Learned estimates of DFT results for materials that may not exist (not calculations)

Calculations on amorphous Ge54S29Te17 with ML-r2SCAN+rVV10 (remark: a learned potential made the glass) yield a mass density ρ_m of 4.52 g/cm^3.
Calculations on amorphous Al2O3-SiO2-CaO-B2O3 (molar ratio 30.6:44.9:19:5.4) with ML-r2SCAN+rVV10 (remark: a learned potential made the glass) yield a mass density ρ_m of 2.66 g/cm^3.
With ML-r2SCAN, we obtain for Fe61Ti25Co7Nb7 glass (remark: a learned potential made the glass) a mass density ρ_m of 7.02 g/cm^3.
Calculations on amorphous Al50P32Ge18 oxide with ML-r2SCAN+rVV10 (remark: a learned potential made the glass) yield a mass density ρ_m of 2.97 g/cm^3.
Calculations on amorphous SiO2-La2O3-Al2O3 (molar ratio 75:17.5:7.5) with ML-r2SCAN+rVV10 (remark: a learned potential made the glass) yield a mass density ρ_m of 3.71 g/cm^3.
With ML-r2SCAN+rVV10, we obtain for amorphous In83Co17 oxide (remark: a learned potential made the glass) a mass density ρ_m of 6.73 g/cm^3.
Calculations on Hf85Mo10La5 glass with ML-r2SCAN (remark: a learned potential made the glass) yield a mass density ρ_m of 12.97 g/cm^3.
Calculations on amorphous TiO2-SiO2 (40 mol% SiO2, balance TiO2) with ML-r2SCAN+rVV10 (remark: a learned potential made the glass) yield a mass density ρ_m of 3.08 g/cm^3.
Calculations on amorphous SiO2-Ta2O5-La2O3 (molar ratio 65.8:19.5:14.8) with ML-r2SCAN+rVV10 (remark: a learned potential made the glass) yield a mass density ρ_m of 4.96 g/cm^3.
Calculations on amorphous Te50Se38Bi9Ge3 with ML-r2SCAN+rVV10 (remark: a learned potential made the glass) yield a mass density ρ_m of 5.42 g/cm^3.
With ML-r2SCAN+rVV10, we obtain for amorphous Sb46Se35Te12Si7 (remark: a learned potential made the glass) a mass density ρ_m of 5.24 g/cm^3.
Calculations on amorphous Bi36N34Co30 with ML-r2SCAN (remark: a learned potential made the glass) yield a mass density ρ_m of 8.22 g/cm^3.
Calculations on amorphous Ge51Sb6S43 with ML-r2SCAN+rVV10 (remark: a learned potential made the glass) yield a mass density ρ_m of 4.00 g/cm^3.
Calculations on amorphous Ge16Se76Nb8 with ML-r2SCAN+rVV10 (remark: a learned potential made the glass) yield a mass density ρ_m of 4.28 g/cm^3.
With ML-r2SCAN+rVV10, we obtain for amorphous K2O-doped WO3 (3.1 mol% K2O) (remark: a learned potential made the glass) a mass density ρ_m of 5.33 g/cm^3.
With ML-r2SCAN+rVV10, we obtain for amorphous Se59Te41 (remark: a learned potential made the glass) a mass density ρ_m of 5.01 g/cm^3.